Machine-learning estimates, not calculations

compound  symmetry  case  functional  remark  result
α-quartz SiO2  P3221  Ag on Si's site next to interstitial Li  ML-HSE06  shallow levels aren't counted  (0/+1) donor level above the valence band 0.73 eV
monoclinic HfO2  P2_1/c, #14  iron substituting for hafnium complexed with the fluorine interstitial  surrogate HSE06  shallow levels aren't counted  (0/+1) donor level above the valence band 0.58 eV
monoclinic ZrO2  P2_1/c, #14  cadmium substituting for zirconium complexed with nitrogen substituting for oxygen  ML-estimated HSE06  shallow levels aren't counted  (0/+1) donor level above the valence band 2.26 eV
diamond cubic Si  -  substitutional palladium complexed with the cobalt interstitial  ML-estimated HSE06  shallow levels aren't counted  (−1/0) acceptor level above the valence band 0.89 eV